# Predictions of a model fitted to DFT for possibly hypothetical materials

## BaSe (100) [Fm3̄m]/YOF (0001) [R3̄m] heterojunction
ML-r2SCAN+rVV10 with HSE06 band edges results
valence offset (film less substrate): 2.77 eV

## LaTaO₄ (001) [P2₁/c]/Na₃OCl (110) [Pm3̄m] heterojunction
ML-r2SCAN+rVV10 with HSE06 band edges results
valence offset (film less substrate): -1.38 eV

## BaCu₄S₃ (011) [Cmcm]/GaAs (110) [F4̄3m] heterojunction, coincidence cell 2
ML-r2SCAN+rVV10 with HSE06 band edges results
valence offset (film less substrate): -0.08 eV

## GdVO₄ (100) [I4₁/amd]/SrTiO₃ (110) [Pm3̄m] heterojunction
ML-r2SCAN+rVV10 with HSE06 band edges results
remark: 4f levels left out
valence offset (film less substrate): -1.03 eV